| Compound | Method | Free energy of grain boundary segregation [eV] |
|---|---|---|
| Cr solute in Pt at 750 K | ML-r²SCAN | 0.1 |
| B solute in Al at 750 K | ML-r²SCAN | -0.8 |
| Cl solute in Co at 600 K | ML-r²SCAN | -1.2 |
| sulfur in hexagonal close-packed cobalt at 650 K | ML-r²SCAN | -0.9 |
| Sn solute in Pd at 900 K | ML-r²SCAN | -0.2 |
| O solute in Pd at 450 K | ML-r²SCAN | -0.6 |
| Ir in Ni at 800 K | ML-r²SCAN | -0.2 |
| Li solute in Pd at 650 K | ML-r²SCAN | 0.0 |
| W solute in Pt at 900 K | ML-r²SCAN | 0.0 |
| K in Ti at 700 K | ML-r²SCAN | -0.5 |
| Sr solute in Ag at 550 K | ML-r²SCAN | -0.9 |
| Be solute in W at 550 K | ML-r²SCAN | -1.9 |